Estimates, from a fitted model

ML-estimated elastic stiffness constant C12 [GPa]:
KCsCl2 is 7.9
MnB12 is 111
Cs2K is 2.37
Ni0.89Fe0.11O is 133
Rb6Ag3Bi5Br24 is 13.6
SeCl6 is 5.1
YSn is 34.2
FPt is 79
In3Au is 46.6
CsCaF2.9Cl0.1 is 25.3
CrCuNi is 122
BrClSr is 19.2
Nb3Fe3Ni8H4O22 is 121
TlAgI4 is 12.7
Gd4GaCd is 33.2
Bi2CBr2 is 19.4